Surrogate-model predictions

Ba on Si's site next to Mg on Si's site in α-quartz SiO2 (P3221) was studied in ML-hybrid DFT (HSE06) (remark: shallow levels aren't counted), where its (1−/0) CTL above the VBM equals 3.06 eV.

A complex of the Cu interstitial and the vanadium interstitial in Si was studied in ML-predicted hybrid DFT (HSE06), where its binding energy for EF at midgap (energy cost of separating the pair) equals 0.18 eV.

Within surrogate hybrid DFT (HSE06), the La(Al)–Na(i) center in α-Al2O3 (R-3c) (remark: shallow levels aren't counted) is found to have a (1−/1+) CTL above the VBM of 7.43 eV.

The C(O)–Cu(Zr) center in ordered Hf0.5Zr0.5O2 (Pc) (alloy with ordered site occupancy) was studied in ML-estimated hybrid DFT (HSE06), where its binding energy for EF at the CBM (energy cost of separating the pair) equals -0.69 eV.

The Ni(i)–Ni(i) center in tetragonal rutile SnO2 was studied in estimated hybrid DFT (HSE06) (remark: shallow levels aren't counted), where its (2+/3+) CTL below the CBM equals 1.64 eV.

The La(Ga)–Ni(i) center in beta-Ga2O3 (C2/m) was studied in ML-predicted hybrid DFT (HSE06) (remark: shallow levels aren't counted), where its (1+/2+) CTL above the VBM equals 2.52 eV.

Within surrogate hybrid DFT (HSE06), vanadium migration by the interstitial mechanism in GaP (F-43m) (zinc-blende, charge +1) is found to have a migration barrier of 1.09 eV.

Within ML-predicted hybrid DFT (HSE06), the Ag(Hf)–W(Hf) center in monoclinic HfO2 (P21/c) (remark: shallow levels aren't counted) is found to have a (2−/1−) CTL above the VBM of 3.57 eV.

Within ML-estimated hybrid DFT (HSE06), In on Al's site next to Sr on La's site in rhombohedral LaAlO3 (R-3c) (remark: shallow levels aren't counted) is found to have a (0/1+) CTL above the VBM of 0.3 eV.

The As(Ga)–V(Ga) center in InGaZnO4 (P2/m) (alloy with ordered site occupancy) was studied in ML-predicted hybrid DFT (HSE06), where its binding energy for EF at midgap (energy cost of separating the pair) equals 2.02 eV.

Within ML-estimated hybrid DFT (HSE06), Na on Zn's site next to Re on Zn's site in zinc-blende ZnS (F-43m) is found to have a binding energy for (Na(Zn)-Re(Zn))^0 from Na(Zn)^1- + Re(Zn)^1+ (energy cost of separating the pair) of 0.56 eV.

Within ML-DFT (r2SCAN), Ge-vacancy-assisted migration of Ge-site Nb in Ge (singly negative) is found to have a migration barrier of 1.66 eV.